# Estimates from a network trained on simulations for known or invented materials

Tl3V5O14 (P31m, No. 157) by ML-r2SCAN meta-GGA -> Debye temp. (from avg. phonon frequency) 682 K
Ca2NF (R-3m) by ML-r2SCAN meta-GGA -> Debye temp. (from avg. phonon frequency) 499 K
Ba3CoTi2O9 (P-3m1) by ML-r2SCAN+U -> Debye temp. (from avg. phonon frequency) 589 K
InAlTe3 (R-3) by ML-r2SCAN+rVV10 -> Debye temp. (from avg. phonon frequency) 243 K
Ca6La5Cu2Ge10 (Pca2_1, No. 29) by ML-r2SCAN meta-GGA -> Debye temp. (from avg. phonon frequency) 256 K
Ca3SnS4 (P4/mmm, No. 123) by ML-r2SCAN+rVV10 -> Debye temp. (from avg. phonon frequency) 342 K
HgBeS2 (I-42d, No. 122) by ML-r2SCAN+rVV10 -> Debye temp. (from avg. phonon frequency) 512 K
Mg2ScMoO6 (P1) by ML-r2SCAN+U -> Debye temp. (from avg. phonon frequency) 732 K
RbErSiS2O2 (R3m, No. 160) by ML-r2SCAN meta-GGA -> Debye temp. (from avg. phonon frequency) 576 K
CsZr6Ni2TeSe9 (P-3m1, No. 164) by ML-r2SCAN meta-GGA -> Debye temp. (from avg. phonon frequency) 284 K
Na3NbO4 (P1) by ML-r2SCAN meta-GGA -> Debye temp. (from avg. phonon frequency) 611 K
TiMn (P6_3/mmc, No. 194) by ML-r2SCAN meta-GGA -> Debye temp. (from avg. phonon frequency) 383 K